two-layer Sr2CuO2Cl2 slab / ML-r2SCAN+rVV10 (remark: this method failed a lab check) / work of separation 0.33 J/m²
two-layer AgAlSb2Se6 slab / ML-r2SCAN+rVV10 (remark: this method failed a lab check) / work of separation 0.31 J/m²
two-layer VSe2Br2 slab / ML-r2SCAN+rVV10 (remark: this method failed a lab check) / work of separation 0.23 J/m²
two-layer PbO slab / ML-r2SCAN+rVV10 (remark: this method failed a lab check) / work of separation 0.35 J/m²